Estimates, from a fitted model

In the case of BaZnGeS4, the room-temperature ML-estimated band gap is 3.54 eV.